Estimates, from a fitted model

Columns: ML-estimated θ_D [K]; ML-estimated hardness [gigapascals]; ML-estimated bulk modulus [GPa]; ML-estimated highest phonon frequency [cm⁻¹]
TaTe0.5Se1.5: 175 2.43 48.1 270
Mn0.47Ir0.53S2: 387 9.4 130 441
Al20Zr2Lu (Fd-3m, No. 227): 459 4.83 93 388
LuAlPd2: 236 3.93 127 244
In1.6Cu0.4Se2.1: 202 1.87 42.9 216
TbMn0.9Fe0.1O3: 447 12.4 172 647
Fe0.79Ni0.21: 402 2.15 136 296
Pd5Ga2Y: 297 4.66 139 239
Rb2GeTe3: 125 0.97 13.1 243
Ba4Ta0.15Ti0.85P4: 230 3.32 39.5 377
LaSn2Rh3: 321 6.6 135 231
P17Se15: 163 0.78 10.4 470
Al2Ni2LaC: 417 7.3 127 575
IrSn3: 252 4.08 108 197
Bi4Rb3 (I-43d, No. 220): 113 0.89 17.4 135
Hf1.42Ni2Sn1.58: 318 7.6 146 253
SmTaTe: 197 3.04 66 189
CuNa5Sb2 (R-3m, No. 166): 242 1.67 24.7 232
K0.96Cs0.04MgBi: 206 1.32 24.3 247
MnHg3Te4Pd3S6: 165 1.52 47.1 329
DyS3: 264 3.08 57 475
TaSe1.36Te0.64 (P-3m1, No. 164): 172 2.29 45.6 269
ZnCaGe: 338 3.29 57 242
CdFeSm4: 185 2.14 51 172
TaSiTc: 349 13.1 245 444
DyAl3Co2: 453 7.7 116 393
Pr0.3Ta0.7: 164 3.33 98 204
Nb6Zn6C: 393 6.7 166 558
AgRh2Se2: 233 2.48 108 255
Pd2FeSe2: 220 2.47 104 258
FeN0.99O0.01: 500 6.3 192 577
IrNdSi3: 379 5.7 132 423